Task: estimate the ML-r2SCAN result for AlLiSeTe in Cc.
Answer: average LTC at 300 K excluding isotope scattering, from r2SCAN Boltzmann transport calculations 7.2 W/(m·K)

Q: What does ML-r2SCAN give for NaTaO3 in P-1 (at 300 K)?
A: The κ_L (isotopically pure) is 2.75 W/(m·K).